Pt₃AgZn₄ (012) in Pmmm, #47 was studied in ML-r2SCAN meta-GGA, where its work function equals 4.71 eV. GePo in F-43m, #216 was studied in ML-r2SCAN+rVV10, where its mean lattice thermal conductivity with one isotope of each element at 300 K by the Boltzmann equation in r2SCAN equals 4.4 W/(m K).